* junction between PbHf0.25Sn0.75O3 and Ba0.5Sr0.5TiO3 on PbZrO3(001): an ML model of a dielectric-dependent hybrid+SOC (remark: this method failed a lab check) conduction band offset (second layer relative to the first layer) -0.68 eV
* Rh solute in Ta at 450 K: ML-r²SCAN free energy change per solute atom on segregation from the bulk to grain boundaries -0.62 eV
* non-crystalline Ni38Co37Ga11B14: ML-r²SCAN (remark: a learned potential made the glass) energy of formation from the elements -0.03 eV atom⁻¹
* cubic ScPdSb(110)/cubic GaP(110) heterojunction: ML-r2SCAN+rVV10 with HSE06 band edges valence band offset (film relative to the substrate) 1.09 eV